Neither calculated nor measured, every value below is a machine-learned model's estimate of what the named method would find. Some random noise has been added.

ML-DFT-r2SCAN impurity-modified work of separation for a film of Pt3Sn(111) on O-ended PdCoO2(0001) with F at 0.92 monolayer coverage at the interface (remark: not checked against measurements): 0.0 J/m².
Next is B-ended VB2(0001) covered first with 5.8e14 atoms/cm² of O and then with Pb(111) (remark: not checked against measurements), where ML-DFT-r2SCAN puts the work of separation after relaxation at 0.9 J/m².
The short answer is that the ML-r2SCAN+rVV10 relaxed work of separation for In(101) deposited over 4.4 atoms/nm² of N on YAlO3(100) (remark: this method failed a lab check: a work of adhesion's change between two substrates) is 0.9 J/m².
The ML-r2SCAN+rVV10 result for the relaxed work of separation of a film of Rh(111) on LiGaO2(010) with Si at a coverage of 0.62 ML at the interface (remark: this method failed a lab check: a work of adhesion's change between two substrates) is about 1.4 J/m².
The value we adopt for the ML-DFT-r2SCAN relaxed work of separation (cost per unit area of detaching the film, with the impurity on the more favourable face) of Co(0001) in contact with Y2SiO5(001) across an interface containing F at a dose of 5.2e14 cm^-2 (remark: not checked against measurements) is about 1.4 J/m².
Density functional theory with ML-DFT-r2SCAN puts the separation energy per unit area (after relaxation, impurity kept on the side that minimizes the energy) for Mo(110) deposited over N at 7.9 atoms per nm² on Nb2O5(111) (remark: not checked against measurements) at about 1.04 J/m².
The value we adopt for the ML-DFT-r2SCAN relaxed work of separation of TiAl(101) deposited over 6.1e14 S atoms per square centimetre on baddeleyite-type HfO2(-111) (remark: not checked against measurements) is 0.8 J/m².
The ML-DFT-r2SCAN data give the relaxed work of adhesion for the AgMg(110)/MoB2(10-14) junction incorporating 2.1 atoms/nm² of B (remark: not checked against measurements) as 2.2 J/m².
If ML-r2SCAN+rVV10 is used for NiAl(110) bonded to rock salt-type TaN(110) with N at 8.6 atoms per nm² in between (remark: this method has passed no lab check, and failed one on pairs that react), the resulting relaxed separation work is 1.5 J/m².
System: Rh(001)/corundum-type Ga2O3(11-20) with 1.4e15 atoms/cm² of C between film and substrate (remark: not checked against measurements); functional: ML-DFT-r2SCAN; relaxed film-substrate work of separation: 0.7 J/m².
The relaxed work of adhesion that ML-r2SCAN+rVV10 assigns to the NiAl(110)/MoSi2(001) boundary decorated with F at a dose of 4.9e14 cm^-2 (remark: this method has passed no lab check, and failed one on pairs that react) is about 1.4 J/m².
For Co(0001) bonded to Al-ended LiAlO2(101) with 1.1e15 H atoms per square centimetre in between (remark: not checked against measurements), the ML-DFT-r2SCAN work of separation (relaxed, with the impurity staying on whichever surface gives the lower energy) is 1.0 J/m².
ML-DFT-r2SCAN | Ag(111) on Ta-ended tungsten carbide-type TaN(10-11) with 1.8 atoms/nm² of F between them (remark: not checked against measurements) | work of separation (relaxed separated slabs minus the joined interface, per unit area, with the impurity on its preferred side) | 1.7 J/m²
Entry for the Nb(110)/corundum-type Al2O3(11-20) junction incorporating 5.6 B atoms per square nanometre (remark: this method failed a lab check: a work of adhesion's change between two substrates): ML-r2SCAN+rVV10 work of separation (relaxed separated slabs minus the joined interface, per unit area, with the impurity on its preferred side) = 2.0 J/m².
Next is the Pt(001)/PtCoO2(11-20) boundary decorated with an amount of S equivalent to 0.82 ML (remark: this method has passed no lab check, and failed one on pairs that react), where ML-r2SCAN+rVV10 puts the relaxed adhesion energy (work per area to split the interface, minimized over which surface keeps the impurity) at 1.7 J/m².
Note on Pd(111) on MoB2(10-14) with 10.0 atoms/nm² of F between them (remark: not checked against measurements): relaxed separation energy per unit area with ML-DFT-r2SCAN is 0.65 J/m².
